Rough figures, taken from calculations and perturbed at random

beta-Ga2O3 (space group C2/m), Li on Ga's site next to Ti on Ga's site
functional: approximate HSE06
transition level above valence band (+1/0): 0.86 eV

diamond (C), complex of substitutional arsenic on the carbon sublattice and silicon substituting for carbon
functional: approximate HSE06
charge-neutral pair binding energy: -1.92 eV

4H-SiC, Sn_Si + V_Si complex in the 0 charge state, unpaired electrons: 2
functional: approximate r2SCAN
migration energy (within the (0 0 1) plane): 6.09 eV

rutile GeO2 (space group P42/mnm), vacancy on the Ge site
functional: approximate HSE06
remark: v_Ge can rearrange into a lower defect
-2/-3 level relative to the VBM: 1.5 eV